ML estimates for known or invented materials (not first-principles results):

At the ML-r2SCAN+rVV10 with HSE06 band edges level, P63/mmc Ti3Al(0001) on I-42m Cu2ZnGeS4(001) (remark: this method failed a lab check) shows an electron barrier of 0.94 eV. At the ML-DFT-r2SCAN level, pyrochlore Bi$_{2}$Ru$_{2}$O$_{7}$ shows a bulk modulus of 191 GPa.